According to ML-r2SCAN, the (10-1) ZrCo3Ge2 surface [C2/m] has an E_surf of 1.8 J m-2.

According to ML-r2SCAN, the (010) lead aluminate surface [Ama2] has an E_surf of 1.2 J m-2.

According to ML-r²SCAN+rVV10, the (101) Ag2ZnGeSe4 surface [Pc] has an E_surf of 0.4 J m-2.

According to ML-LDA, the (031) NaW3O8 surface [Amm2] has an E_surf of 1.3 J m-2.